Compound  Space group  Functional  Unscreened plasma frequency [eV]
CrGe₃Se₈  R3̄m  ML-r²SCAN+rVV10  2.11